Learned estimates of DFT results for possibly hypothetical materials (not first-principles results)

Crystal & Symmetry & Functional & Spacing of the two lowest conduction bands in the spin channel of the CBM [eV] \\
\hline
Br1 Cl24 Co2 La12 Rb5 & P-1 & ML-r²SCAN+rVV10 & 0.02 \\
Ag3 Ba1 Co2 F18 Ir3 & P-1 & ML-r2SCAN meta-GGA & 0.23 \\
Ce1 Cl4 H2 Sc1 & P-6m2 & ML-r²SCAN+rVV10 & 0.01 \\
Cl6 Ir1 Y1 & C2 & ML-r²SCAN+U+rVV10 & 0.06 \\
Co1 F6 In1 Li1 & P4₂nm & ML-r²SCAN+U & 0.43 \\
C₈H₁₂AgN₄O₆V₂ & P2₁/c & ML-r²SCAN+rVV10 & 0.01 \\
Cr1 Hf1 K1 Se4 & P-1 & ML-r2SCAN meta-GGA & 0.04 \\
Fe1 Mg1 O7 V2 & P2₁/c & ML-r²SCAN+U & 0.00 \\
Cu2 O8 Sr1 Te1 Zn2 & I4/mmm & ML-r2SCAN meta-GGA & 0.02 \\
In2 Mg1 O6 V1 & P1 & ML-r²SCAN+U & 0.16 \\
Bi2 Cu1 Na2 Pu1 Se6 & R32 & ML-r2SCAN meta-GGA & 0.06 \\
NH4V(NH3)O(PO4) & P21 & ML-r²SCAN+U+rVV10 & 0.00 \\